Estimates, from a fitted model

# ML-estimated enthalpy of formation [eV/atom]; ML-estimated volume per atom [Å³]
LiUBr3: -1.70, 27.4
AcRe2: 0.05, 20.7
Np3Cl5: -2.15, 25.8
Cu2UO5: -2.07, 12.71
TbU2 (Fd-3m): -0.02, 24.9
Rb2Na2Np2O7: -2.72, 16.45
ThP3: -0.96, 20.6
UIn4: -0.22, 25.2
PaNi13: -0.16, 11.86
PuSiO4: -3.34, 12.43
ThMn5: -0.11, 16.19
Mg4U: 0.03, 24.7
Cs3UN3: -0.72, 27.5
O3PuZn: -2.78, 12.38
TbTh6As9: -1.49, 24.6
Ra0.96C0.04F2: -3.99, 21.2
Co2ThGe: -0.57, 16.29
Cs2U0.3Te0.7O4: -2.07, 20.9
KUS3: -1.65, 26.4
URh2Sn: -0.72, 18.20
Y2.98Th0.02Fe5O12: -2.59, 11.86